Predictions of a model fitted to DFT.

ML-HSE gives Ba2 Cr1 In1 O5 (Imma) a predicted band gap of 2.9 eV.